According to ML-HSE06+SOC, In0.75Al0.25As/In0.0625Al0.625Ga0.3125As0.1875Sb0.8125 on GaSb(110) (remark: this method failed a lab check) has a hole barrier from the first layer into the second of -0.4 eV. According to ML-r²SCAN+rVV10, Fm-3m MgSe(100) on P-3m1 AgScSe2(10-10) (remark: this method failed a lab check) has a work of separation of 0.6 J/m². According to ML-r2SCAN, Mo2NiRh (space group Pmmn) has a bulk modulus of 279 GPa. According to an ML model of a dielectric-dependent hybrid+SOC, the PbSn$_{0.5}$Ti$_{0.5}$O$_3$/PbTiO$_3$ heterojunction, coherently strained to (001)-oriented LaScO$_3$ (remark: this method failed a lab check) has a hole barrier from the first layer into the second of -0.3 eV. According to ML-HSE06, $\mathrm{V_{Be}}$ in BeSr$_2$Sb$_2$ (space group Ibam, no. 72) (remark: further charges may be stable) has a transition level above valence band (0/-1) of 0.0 eV. At the ML-r²SCAN+rVV10 with HSE06 band edges level, monoclinic ScTaO$_4$(010) with a cementite-type Cr$_3$C(001) overlayer (remark: this method failed a lab check) shows an electron barrier of 1.3 eV. At the ML-r2SCAN level, Zn$_{11}$Cu$_2$O$_{13}$ (space group C2/m, no. 12) shows a bulk modulus of 166 GPa. According to ML-RPBE, the (210) surface of TiGe (space group Pnma) has an adsorption energy of CH3 by RPBE of 0.7 eV. According to ML-r²SCAN+rVV10, CdPd$_2$F$_6$ (space group P$\bar{1}$, no. 2) has an electron effective mass of 3 m_e. According to ML-r2SCAN, Cu2MgGeTe4 (space group I-42m) has a static dielectric constant of 14. At the ML-PBEsol level, HfNb$_2$N$_3$ (space group Immm, no. 71) shows a resistivity at 300 K of 21 μΩ cm. At the ML-r²SCAN+rVV10 level, the interface between Co(0001) and Ni$_2$B(101) (CuAl2 type) (remark: this method failed a lab check) shows a work of separation of 4.4 J/m². At the ML-r2SCAN level, W$_4$Ru$_7$FeGa$_2$ZnNb (space group I4/m, no. 87) shows a plasma frequency of 2.7 eV. According to ML-HSE06, Ru$_{10}$Pd$_6$Cu$_5$Y$_{12}$ (space group P4/mnc, no. 128) has a predicted band gap of 0.0 eV. According to ML-RPBE, the (0001) surface of Sc3B3N (space group R-3m) has an adsorption energy of H by RPBE of -1.1 eV. At the ML model of a dielectric-dependent hybrid+SOC level, the Ba$_{0.5}$Sr$_{0.5}$Hf$_{0.25}$Sn$_{0.75}$O$_3$/Sr$_{0.5}$Ca$_{0.5}$ZrO$_3$ heterojunction, coherently strained to (001)-oriented BaHfSe$_3$ (remark: this method failed a lab check) shows an electron barrier from the first layer into the second of 1.2 eV. At the ML-r2SCAN level, neutral $\mathrm{V_{Al}}$ in LaAlO$_4$ (space group P2$_1$/c, no. 14) (aluminum-rich environment) shows a formation energy of 11.0 eV. According to ML-r²SCAN+rVV10 with HSE06 band edges, ML MoTe$_2$ on a NbS$_2$ electrode (remark: this method failed a lab check) has an electron barrier of 1.4 eV. According to ML-r²SCAN and r²SCAN+rVV10, Al$_3$CsS$_5$ (space group P4$_2$/nmc, no. 137) has an electronic permittivity of 3.9. According to ML-r2SCAN, SnAuNi$_2$ (space group Pmmn, no. 59) has a plasma frequency of 5.9 eV. At the ML-r2SCAN level, Sn$_2$Fe$_3$Al$_6$Y$_3$Dy$_9$ (space group R$\bar{3}$, no. 148) (remark: 4f levels left out) shows a predicted band gap of 0.0 eV. According to an ML model of a dielectric-dependent hybrid+SOC, the β-(Al$_{0.375}$Ga$_{0.625}$)$_2$O$_3$/β-(Al$_{0.625}$Ga$_{0.375}$)$_2$O$_3$ heterojunction, coherently strained to (001)-oriented β-Al$_{1.25}$In$_{0.25}$Ga$_{0.5}$O$_3$ (remark: this method failed a lab check) has an electron barrier from the first layer into the second of 0.5 eV. At the ML-r²SCAN+rVV10 level, amorphous Y63Zr23Ni10Ta4 oxide (remark: a learned potential made the glass) shows a formation energy of -3.6 eV/atom. At the ML-r²SCAN on a learned potential's paths level, N migration by the vacancy mechanism in NaMo3N4 (space group P-42m) (path: the easiest) shows a migration barrier of 2.0 eV.